ML estimates for known or invented materials (not calculations):

1. amorphous Sb59Ge5Te36: ML-r2SCAN+rVV10 (remark: a learned potential made the glass) energy of formation from the elements 0.06 eV per atom
2. W (110)–1L-ZrS3 interface: ML-r2SCAN+rVV10 with HSE06 band edges (remark: this method failed a lab check) ΦBn -0.04 eV